# Approximate values from a learned model for known or invented materials

## CsAgZrTe3 [P21/m], at 300 K
ML-r2SCAN+rVV10 results
lattice thermal conductivity κl in the absence of isotopic disorder: 0.93 W/(m·K)

## orthorhombic Al₃Np₄DyO₁₆ [No. 36]
ML-DFT (r2SCAN) results
lattice contribution to the thermal conductivity at 300 K (directional average, single isotope per element, r2SCAN + BTE): 4.9 W/(m·K)

## triclinic NaRhPO₅H [No. 2], T/K = 300
ML-DFT (r2SCAN) results
lattice thermal conductivity κl in the absence of isotopic disorder: 4.9 W/(m·K)

## orthorhombic NiK₂S₂ [No. 71], T/K = 300
ML-DFT (r2SCAN) results
lattice thermal conductivity κl in the absence of isotopic disorder: 4.5 W/(m·K)

## PdGeS [Pca21], at 300 K
ML-DFT (r2SCAN) results
lattice thermal conductivity κl in the absence of isotopic disorder: 18.4 W/(m·K)

## BaAl12S19 [P63mc], at 300 K
ML-DFT (r2SCAN) results
lattice thermal conductivity κl in the absence of isotopic disorder: 2.34 W/(m·K)

## hexagonal Mo₁₂ScKS₂₆ [No. 174], temperature: 300
ML-r2SCAN+rVV10 results
lattice contribution to the thermal conductivity at 300 K (directional average, single isotope per element, r2SCAN + BTE): 6.8 W/(m·K)

## Ba2HfO4 [Pnma]
ML-DFT (r2SCAN) results
lattice contribution to the thermal conductivity at 300 K (directional average, single isotope per element, r2SCAN + BTE): 1.40 W/(m·K)

## CsK2YNb2O8 [P3m1], at 300 K
ML-DFT (r2SCAN) results
lattice thermal conductivity κl in the absence of isotopic disorder: 1.09 W/(m·K)

## tetragonal calcium tantalum oxynitride (CaTaO₂N) [No. 99], T/K = 300
ML-DFT (r2SCAN) results
lattice thermal conductivity κl in the absence of isotopic disorder: 10.4 W/(m·K)

## monoclinic Ru₂SrO₄ [No. 5]
ML-r2SCAN+rVV10 results
lattice contribution to the thermal conductivity at 300 K (directional average, single isotope per element, r2SCAN + BTE): 5.5 W/(m·K)

## trigonal Nb₃TlTe₁₆W₉ [No. 147], T/K = 300
ML-r2SCAN+rVV10 results
lattice thermal conductivity κl in the absence of isotopic disorder: 1.26 W/(m·K)

## tetragonal In₂LiPTe₂ [No. 119], T/K = 300
ML-r2SCAN+rVV10 results
lattice thermal conductivity κl in the absence of isotopic disorder: 7.9 W/(m·K)

## SbNOF6 [C2/c], at 300 K
ML-r2SCAN+rVV10 results
lattice thermal conductivity κl in the absence of isotopic disorder: 1.02 W/(m·K)

## monoclinic Sc₂Lu₂Te₄SeS [No. 4], temperature: 300
ML-r2SCAN+rVV10 results
lattice contribution to the thermal conductivity at 300 K (directional average, single isotope per element, r2SCAN + BTE): 2.06 W/(m·K)

## triclinic RuAlF₆ [No. 2], T/K = 300
ML-DFT (r2SCAN) results
lattice thermal conductivity κl in the absence of isotopic disorder: 13.9 W/(m·K)

## MgGe2O3 [I-4m2], temperature: 300
ML-DFT (r2SCAN) results
lattice contribution to the thermal conductivity at 300 K (directional average, single isotope per element, r2SCAN + BTE): 10.6 W/(m·K)

## SrInGaO4 [Pnma], at 300 K
ML-DFT (r2SCAN) results
lattice thermal conductivity κl in the absence of isotopic disorder: 7.5 W/(m·K)

## tetragonal In₂NaRbTe₄ [No. 124], T/K = 300
ML-r2SCAN+rVV10 results
lattice thermal conductivity κl in the absence of isotopic disorder: 1.03 W/(m·K)

## monoclinic BeSiSbP [No. 9], T/K = 300
ML-DFT (r2SCAN) results
lattice thermal conductivity κl in the absence of isotopic disorder: 53 W/(m·K)

## monoclinic Ba₂Na₂O₃ [No. 12]
ML-DFT (r2SCAN) results
lattice contribution to the thermal conductivity at 300 K (directional average, single isotope per element, r2SCAN + BTE): 2.29 W/(m·K)

## monoclinic WNiHfSrO₆ [No. 14], T/K = 300
ML-r2SCAN+U results
lattice thermal conductivity κl in the absence of isotopic disorder: 4.3 W/(m·K)

## cubic LuNaFr₂Br₆ [No. 225], T/K = 300
ML-r2SCAN+rVV10 results
lattice thermal conductivity κl in the absence of isotopic disorder: 0.51 W/(m·K)

## orthorhombic In₃AsS₂ [No. 51]
ML-DFT (r2SCAN) results
lattice contribution to the thermal conductivity at 300 K (directional average, single isotope per element, r2SCAN + BTE): 4.0 W/(m·K)